{"compound": "SrAlB₃O₆F₂", "space_group": "P2₁/c", "method": "ML-r²SCAN", "energy of the next conduction band above the lowest one [eV]": 0.65}